Estimates, from a fitted model

Columns: ML-estimated φ [eV]; ML-estimated Debye temperature θ_D [K]; ML-estimated thermal conductivity k [W/mK]
Tl2SbHgS4 | 5.0 130 0.44
RbZnGe3O3N3 (P21/m) | 4.9 390 4.3
PrRbO4 | 3.6 260 1.4
Co2O | 4.6 360 19
GeInN2H5O3 (Pm-3m) | 4.8 360 2.5
BiSeCl (P63mc) | 5.3 150 1.0
BaN10 | 4.4 240 1.9
Ge3Te4 | 4.9 170 5.8
Sc0.2Nb0.8 (P63/mmc) | 3.8 250 17
ZrSe0.31S1.69 (#164) | 5.3 260 5.4
ErS0.9Se0.1Cl | 4.9 220 2.1
Cu6Y | 4.1 340 58
In2FeTe4 | 4.8 170 1.7
CdHgO4Sn4N4 | 4.9 350 6.5
Ta3Y2Sb7 | 4.4 270 7.2
CuPbSeF | 5.1 210 0.75
Fe0.75Pr0.25S2 | 4.8 380 3.8
V3P | 4.0 550 9
Ta2.83Sb1.17 | 4.1 260 7.3
La0.21Sr0.79B6 | 2.6 820 16
Ga13Pr4 | 3.9 290 23
dinickel nitride (Ni2N) | 5.0 410 24
GeH6CI3N | 4.8 160 1.1
SrSi1.99Ga0.01 | 3.5 370 9
PbAgSeF | 5.2 180 0.51
HgC2I2S2H8N4 | 5.0 160 0.9
Ni2CsAs2 | 1.3 190 11
La0.87Sr0.13B6 | 2.6 760 75
ZnCdC4N4O4 | 5.3 280 2.4
Ca0.6Pr0.4B5.86 | 2.7 860 33
Sr3CdO | 2.8 230 8
Ru2CsP2 | 1.6 260 11